# ML estimates for possibly hypothetical materials (not first-principles results)

We ran ML-r2SCAN+rVV10 with HSE06 band edges on Pna21 ZnGeN2(010) on F-43m GaAs(110) and found that its VBM of ZnGeN2 relative to GaAs is -1.61 eV.

We ran ML-r2SCAN+rVV10 with HSE06 band edges on tetragonal Ba4Sb2O(001) on top of trirutile MgSb2O6(001) and found that its VBM of Ba4Sb2O relative to MgSb2O6 is 3.10 eV.

We ran ML-r2SCAN+rVV10 with HSE06 band edges on rhombohedral KSmS2(10-11) on top of tetragonal Cu2HgGeS4(001) (remark: 4f levels left out) and found that its VBM of KSmS2 relative to Cu2HgGeS4 is -1.02 eV.

When cubic SrZrO3(100) on top of tetragonal MgF2(110), lattice match 2 is calculated with ML-r2SCAN+rVV10 with HSE06 band edges, the VBM of SrZrO3 relative to MgF2 is 3.60 eV.

We ran ML-r2SCAN+rVV10 with HSE06 band edges on cubic Li2S(110) on top of cubic MgS(100) and found that its VBM of Li2S relative to MgS is -0.08 eV.

We ran ML-r2SCAN+rVV10 with HSE06 band edges on cubic ZnS(110) on top of tetragonal AlGaAs2(100) [zincblende (110)] and found that its VBM of ZnS relative to AlGaAs2 is -1.49 eV.

When cubic Gd2O3(110) on top of perovskite YScO3(100) is calculated with ML-r2SCAN+rVV10 with HSE06 band edges (remark: 4f levels left out), the VBM of Gd2O3 relative to YScO3 is 0.23 eV.

We ran ML-r2SCAN+rVV10 with HSE06 band edges on P21/c Ca3WO6(10-1) on I4/mcm SrS2(001) and found that its VBM of Ca3WO6 relative to SrS2 is -2.84 eV.

We ran ML-r2SCAN+rVV10 with HSE06 band edges on F-43m ZnTe(111)A on I-42d ZnGeAs2(100) and found that its VBM of ZnTe relative to ZnGeAs2 is -0.25 eV.

We ran ML-r2SCAN+rVV10 with HSE06 band edges on tetragonal CuInS2(110) on top of rhombohedral Al2O3(11-23) and found that its VBM of CuInS2 relative to Al2O3 is 2.78 eV.

When trigonal SrMg2Sb2(0001) on top of cubic Si(100) is calculated with ML-r2SCAN+rVV10 with HSE06 band edges, the VBM of SrMg2Sb2 relative to Si is -0.06 eV.

We ran ML-r2SCAN+rVV10 with HSE06 band edges on rhombohedral Ga2O3(0001) on top of tetragonal NiSi3P4(100) and found that its VBM of Ga2O3 relative to NiSi3P4 is -3.14 eV.